Estimated by a model fitted to DFT

| crystal | method | remark | work of separation [J/m²] |
|---|---|---|---|
| P63/mmc MnBi(10-10) on I4/mcm Nb5Si3(110) | surrogate r2SCAN+rVV10 | - | 2.21 |
| Sc(0001)/YAlO3(010) (orthorhombic perovskite type) interface | surrogate r2SCAN+rVV10 | this method failed a lab check: a work of adhesion's change between two substrates | 3.56 |
| CrB-type TaB(010) covered by cubic CoSi(110) | surrogate r2SCAN+rVV10 | - | 4.65 |
| R-3m CdCN2(01-12) on Pnma Sr3GeO(100) | surrogate r2SCAN+rVV10 | - | 1.04 |
| hexagonal LaSeF(0001) covered by trigonal Ti6O(0001) | surrogate r2SCAN+rVV10 | this method failed a lab check: work of separation | 1.47 |
| hexagonal WS2(0001) covered by monoclinic V2O5(001) | surrogate r2SCAN+rVV10 | - | 0.21 |
| cubic KMnF3(111) covered by tetragonal Ta2Si(211) | surrogate r2SCAN+rVV10 | this method failed a lab check: work of separation | 1.85 |
| cubic MnS(100) covered by cubic ThN(100) | surrogate r2SCAN+rVV10 | this method failed a lab check: work of separation | 1.92 |
| P-4m2 InGaAs2(001) [zincblende (100)] on P2/c YTaO4(001) | surrogate r2SCAN+rVV10 | - | 0.53 |
| hexagonal MnBi(10-10) covered by bcc K(110) | surrogate r2SCAN+rVV10 | - | 0.94 |
| hexagonal HfB2(10-11) covered by pyrite-type PdAs2(110) | surrogate r2SCAN+rVV10 | - | 2.43 |
| tetragonal Sr2ZnN2(001) covered by tetragonal CuGaSe2(110) | surrogate r2SCAN+rVV10 | - | 0.53 |
| rhombohedral NiS(11-20) covered by rock-salt InTe(111) | surrogate r2SCAN+rVV10 | - | 1.05 |
| cubic CeO2(110) covered by fcc Ni(110) | surrogate r2SCAN+rVV10 | this method failed a lab check: work of separation | 1.74 |
| bcc Nb(110) covered by CsCl-type HoHg(100) | surrogate r2SCAN+rVV10 | - | 3.04 |
| fcc Pd(110) covered by cubic TiRu(111) | surrogate r2SCAN+rVV10 | - | 5.23 |
| Sr(111)/Zr-terminated ZrB2(0001) (aluminium diboride type) interface | surrogate r2SCAN+rVV10 | this method has passed no lab check, and failed one on pairs that react | 1.73 |
| hexagonal LiPd(10-10) covered by monoclinic NbSb2(001) | surrogate r2SCAN+rVV10 | - | 2.71 |
| Pm-3m NbRh3(111) on Fddd RuGa2(001) | surrogate r2SCAN+rVV10 | this method failed a lab check: work of separation | 4.65 |
| tetragonal HfO2(101) covered by cubic Pd3Sn(111) | surrogate r2SCAN+rVV10 | this method failed a lab check: work of separation | 0.86 |
| orthorhombic K2PtS2(011) covered by tetragonal TaAs(101) | surrogate r2SCAN+rVV10 | this method failed a lab check: work of separation | 0.58 |
| CrB-type TaB(111) covered by B2 TiTc(100) | surrogate r2SCAN+rVV10 | - | 5.6 |
| tetragonal Zr2Ni(110) covered by CrB-type TaB(001) | surrogate r2SCAN+rVV10 | - | 4.74 |
| Cmcm TaB(010) on P-3m1 MgCl2(0001) | surrogate r2SCAN+rVV10 | this method failed a lab check: work of separation | 0.57 |
| Ta(110)/IrO2(100) (rutile type) interface | surrogate r2SCAN+rVV10 | this method has passed no lab check, and failed one on pairs that react | 5.5 |
| monoclinic ZrTe3(001) covered by Pu2C3-type Y2C3(110) | surrogate r2SCAN+rVV10 | - | 1.83 |
| tetragonal Bi2OS2(001) covered by cubic Ir3Ge7(100) | surrogate r2SCAN+rVV10 | this method failed a lab check: work of separation | 0.63 |
| P63/mmc Sm(0001) on I4/mmm La2BiO2(103) | surrogate r2SCAN+rVV10 | - | 1.8 |
| trigonal Ag2F(01-11) covered by tetragonal SrNb4O6(001) | surrogate r2SCAN+rVV10 | - | 1.91 |
| P63/mmc Er(0001) on P-3m1 Tm2O2S(0001) | surrogate r2SCAN+rVV10 | this method failed a lab check: work of separation | 2.95 |
| CsCl-type TbZn(110) covered by tetragonal VNi3(001) | surrogate r2SCAN+rVV10 | - | 3.63 |
| hexagonal NiAs(10-10) covered by hexagonal PtSb(10-11) | surrogate r2SCAN+rVV10 | - | 1.46 |